{"formula": "AlP–In0.1875Al0.8125As0.875P0.125 heterointerface, (001) orientation, at the in-plane lattice constant of GaAs0.5625P0.4375", "xc": "ML-HSE06 with spin–orbit coupling", "remark": "this method failed a lab check", "electron barrier from AlP into In0.1875Al0.8125As0.875P0.125 [eV]": 0.31}